Machine-learning estimates for materials that may not exist.

With ML-r2SCAN, we obtain for cubic BeS (space group F-43m, no. 216) an electronic dielectric permittivity εel (r2SCAN meta-GGA) of 4.9.